A machine-learned model estimated all of the following values to approximate the stated functional; they are not calculations or measurements. Some random noise has been added.

Our ML-r2SCAN estimate of the relaxed film-substrate work of separation for the interface between Ni(001) and polar orthorhombic hafnia-type ZrO2(100) containing B at a coverage of 3/4 ML (remark: not checked against measurements) is about 1.0 J/m².
The ML-HSE06 functional places the pairing energy (isolated neutral defects minus neutral pair, positive if bound) for a pair of adjacent defects in Si comprising a single Ca atom replacing Si and Cr occupying one Si site at about 2.1 eV.
The entry for the defect in Si (Fd-3m) made by adding the Zn_i defect to a vacancy with one B on neighbouring lattice sites records the ML-HSE06 attachment energy (one extra neutral interstitial joining a neutral cluster, positive if bound) as 4.7 eV.
Turning to a complex of interstitial Zn and interstitial Pt at nearest-neighbour separation in silicon (remark: all defects neutral), the ML-HSE06 pairwise binding energy amounts to about 0.9 eV.
The table lists the ML-r2SCAN relaxed work of separation (cost per unit area of detaching the film, with the impurity on the more favourable face) for the Cd(0001)/TiO2-ended BaTiO3(001) (cubic perovskite structure) interface with N at 6.3 atoms per nm² (remark: not checked against measurements) as 0.14 J/m2.
